Please note that all values here are machine-learned estimates of the indicated method's results, not actual calculations or measurements. Some random noise has been added.

Note that the surrogate HSE06 pair stabilization energy (energy saved by combining two neutral defects into a neutral complex) for monoclinic HfO2 containing an interstitial Sc atom and an interstitial Fe atom as nearest neighbours is 0.4 eV.
The surrogate r2SCAN number for the work of separation after relaxation of an interface holding F at an areal density of 3.3 nm^-2 between Pd(111) and In2O3(11-20) (corundum structure) (remark: not checked against measurements) is about 1.3 J/m².
If you need the neutral-pair binding energy for the first-neighbour pair formed by a vacant Be site and one Li atom in place of a host Be atom in BeO (P63mc), surrogate HSE06 gives 0.9 eV.
Within the surrogate HSE06 approximation, the binding energy (energy released when two neutral defects form a neutral pair) for the nearest-neighbour pair of In occupying one Si site and the Sr-on-Ge substitution in SiGe takes the value 0.7 eV.
